ML-r²SCAN gives amorphous Ga33Si15Zn52 (remark: a learned potential made the glass) an εs of 18.0.